Estimated by a model fitted to DFT

ML-r2SCAN+rVV10 run on I4/mmm Pt2Si(100) on R32 Ni3S2(01-12) finished: work of separation per unit area = 2.96 J m-2
ML-r2SCAN+rVV10 run on monoclinic Pt₃Si (110) on a trigonal MgO₂H₂ (0001) substrate (remark: this method failed a lab check: work of separation) finished: work of separation per unit area = 0.5 J m-2
ML-r2SCAN+rVV10 run on Pu2C3-type Y₂C₃ (100) on a tetragonal Sr₂Nb₅O₉ (001) substrate finished: work of separation per unit area = 1.87 J m-2
ML-r2SCAN+rVV10 run on β-SiB₃ (100) on a zinc-blende AlSb (100) substrate finished: work of separation per unit area = 2.6 J m-2
ML-r2SCAN+rVV10 run on hexagonal LiPd (101̄0) on an orthorhombic Zr₃AlN (001) substrate finished: work of separation per unit area = 3.38 J m-2
ML-r2SCAN+rVV10 run on Pm-3m YZn(100) on P21/c NdS2(100) (remark: this method failed a lab check: work of separation) finished: work of separation per unit area = 1.96 J m-2
ML-r2SCAN+rVV10 run on Fm-3m Co(100) on Pm-3m HoHg(100) finished: work of separation per unit area = 3.3 J m-2
ML-r2SCAN+rVV10 run on fcc Ni (110) on a hexagonal perovskite Ba₅Ta₄O₁₅ (0001) substrate (remark: this method failed a lab check: work of separation) finished: work of separation per unit area = 0.86 J m-2
ML-r2SCAN+rVV10 run on CuZn (110) on a SnO₂ (110) (rutile type) substrate (remark: this method failed a lab check: a work of adhesion's change between two substrates) finished: interface separation energy = 1.63 J m-2
ML-r2SCAN+rVV10 run on hexagonal AuSn (101̄0) on a rhombohedral AgScO₂ (0001) substrate (remark: this method failed a lab check: work of separation) finished: work of separation per unit area = 2.19 J m-2
ML-r2SCAN+rVV10 run on perovskite Ti₃AlC (100) on an orthorhombic CaH₂ (001) substrate (remark: this method failed a lab check: work of separation) finished: work of separation per unit area = 1.31 J m-2
ML-r2SCAN+rVV10 run on Pm-3m PdCu3(100) on P-3m1 PtTe2(0001) finished: work of separation per unit area = 1.57 J m-2
ML-r2SCAN+rVV10 run on F-43m ZnSe(111)A on Fm-3m Li3Sb(111) finished: work of separation per unit area = 0.94 J m-2
ML-r2SCAN+rVV10 run on cubic RbAu (110) on an orthorhombic CaZrO₃ (100) substrate finished: work of separation per unit area = 0.92 J m-2
ML-r2SCAN+rVV10 run on rhombohedral MoB₂ (101̄4) on a tetragonal K₂MgH₄ (001) substrate (remark: this method failed a lab check: work of separation) finished: work of separation per unit area = 0.87 J m-2
ML-r2SCAN+rVV10 run on cubic V₃Sb (100) on a rock-salt NaH (100) substrate (remark: this method failed a lab check: work of separation) finished: work of separation per unit area = 1.04 J m-2